ML-DFT (r2SCAN) predicts that LaPt2Ga2 (space group I4/mmm, #139) has a smallest principal Drude plasma energy ħω_p of 4.11 eV.
ML-DFT (r2SCAN) predicts that YNbZn4 (space group Pmmm, #47) has a smallest principal Drude plasma energy ħω_p of 2.65 eV.
ML-DFT (r2SCAN) gives Y3Co2Ga3 (space group C2/m, #12) a smallest principal Drude plasma energy ħω_p of 2.02 eV.
ML-DFT (r2SCAN) gives Cu16Si7Ni8Sb (space group P-4m2, #115) a smallest principal Drude plasma energy ħω_p of 4.47 eV.
ML-DFT (r2SCAN) gives LaIrGa (space group P2_1/c, #14) a smallest principal Drude plasma energy ħω_p of 2.16 eV.
ML-DFT (r2SCAN) predicts that Pd8Pt2Cu (space group C2/m, #12) has a smallest principal Drude plasma energy ħω_p of 4.31 eV.
ML-DFT (r2SCAN) predicts that YYbB14 (space group Imma, #74) has a smallest principal Drude plasma energy ħω_p of 1.63 eV.
ML-DFT (r2SCAN) predicts that Y5Ti4Ir4 (space group I4/m, #87) has a smallest principal Drude plasma energy ħω_p of 1.75 eV.